Compound & Theory & Remark & Form. energy [eV atom⁻¹] \\
\hline
amorphous silicon scandium yttrium oxide (Si0.56Sc0.38Y0.06O1.78) & ML-r²SCAN & a learned potential made the glass & -3.23 \\